Within ML-DFT (r2SCAN), Zn3In2Te6 in C2 is found to have an electronic permittivity of 8.5.
Sr2Hf3O8 in C2/m was studied in ML-r2SCAN0, where its electronic permittivity equals 3.22.
Na2SiAs2 in Ibam was studied in ML-hybrid DFT (HSE06), where its electronic permittivity equals 6.80.
Cs3NiO3 in Pbca was studied in ML-hybrid DFT (HSE06), where its electronic permittivity equals 3.39.